Estimates for ideal, clean interfaces

According to ML-predicted r²SCAN+rVV10, hexagonal GaN(101̄0) covered by cubic LaMg₃(111) (remark: this method failed a lab check: work of separation) has a work of separation of 2.45 J/m².
At the ML-predicted r²SCAN+rVV10 level, trigonal PtSe₂(0001) covered by cubic ZrRu(100) shows a work of separation of 2.67 J/m².
According to ML-predicted r²SCAN+rVV10, cubic PbSe(111) covered by trigonal V₆C₅(0001) (remark: this method failed a lab check: work of separation) has a work of separation of 0.97 J/m².
According to ML-predicted r²SCAN+rVV10, P63/mmc Mg(10-11) on I4/mcm Ta2Ni(101) has a work of separation of 2.87 J/m².
At the ML-predicted r²SCAN+rVV10 level, tetragonal BaNb₄O₆(001) covered by cubic TiRu(100) shows a work of separation of 3.81 J/m².
According to ML-predicted r²SCAN+rVV10, cubic CaF₂(111) covered by hexagonal Sr(0001) (remark: this method failed a lab check: work of separation) has a work of separation of 0.36 J/m².
At the ML-predicted r²SCAN+rVV10 level, orthorhombic AlGaN₂(010) [wurtzite (10-10)] covered by cubic Cu₃Au(111) (remark: this method failed a lab check: work of separation) shows a work of separation of 1.86 J/m².
According to ML-predicted r²SCAN+rVV10, tetragonal Cu₂CdSiTe₄(001) covered by tetragonal MoSi₂(001) (remark: this method failed a lab check: work of separation) has a work of separation of 1.09 J/m².
According to ML-predicted r²SCAN+rVV10, tetragonal BaTiO₃(110) covered by orthorhombic Y₃GaO₆(110) has a work of separation of 1.47 J/m².
At the ML-predicted r²SCAN+rVV10 level, rhombohedral KPrTe₂(101̄4) covered by cubic Ca₃SnO(100) shows a work of separation of 0.9 J/m².
At the ML-predicted r²SCAN+rVV10 level, Fe(110) in contact with Ti₂N(111) (remark: this method has passed no lab check, and failed one on pairs that react) shows a work of separation of 3.59 J/m².
According to ML-predicted r²SCAN+rVV10, cubic YSe(100) covered by orthorhombic CuTe(001) has a work of separation of 1.06 J/m².
According to ML-predicted r²SCAN+rVV10, cubic ScPt(111) covered by cubic SrMg(110) has a work of separation of 2.31 J/m².
At the ML-predicted r²SCAN+rVV10 level, Fd-3m LuIr2(100) on Im-3m Nb(100) shows a work of separation of 5.21 J/m².
At the ML-predicted r²SCAN+rVV10 level, Ga(010) on S-ended Ti2SC(0001) (211 MAX structure) (remark: this method has passed no lab check, and failed one on pairs that react) shows a work of separation of 1.42 J/m².
At the ML-predicted r²SCAN+rVV10 level, Fm-3m CsF(100) on Fm-3m Rb2Te(111) shows a work of separation of 0.18 J/m².
At the ML-predicted r²SCAN+rVV10 level, rhombohedral GaF₃(011̄2) covered by monoclinic HfZrO₄(001) [ferroelectric hafnia (100)] shows a work of separation of 1.96 J/m².
At the ML-predicted r²SCAN+rVV10 level, orthorhombic ZnAs(100) covered by tetragonal In(001) (remark: this method failed a lab check: work of separation) shows a work of separation of 0.83 J/m².
According to ML-predicted r²SCAN+rVV10, orthorhombic ZnO₂H₂(101) covered by rhombohedral IrF₃(101̄1) has a work of separation of 1.26 J/m².
At the ML-predicted r²SCAN+rVV10 level, orthorhombic Ba₂ZnBi₂(010) covered by cubic C(110) shows a work of separation of 1.52 J/m².
At the ML-predicted r²SCAN+rVV10 level, hexagonal LiPd(0001) covered by hexagonal Pd₂Ge(112̄1) shows a work of separation of 2.64 J/m².
At the ML-predicted r²SCAN+rVV10 level, cubic TiTc(100) covered by tetragonal Cr₅B₃(112) shows a work of separation of 5.74 J/m².
At the ML-predicted r²SCAN+rVV10 level, tetragonal CuAu(001) covered by trigonal Co₂AlSi₂(0001) shows a work of separation of 3.36 J/m².
At the ML-predicted r²SCAN+rVV10 level, Im-3m Ta(110) on Pnma GdScO3(100) (remark: this method failed a lab check: work of separation) shows a work of separation of 2.41 J/m².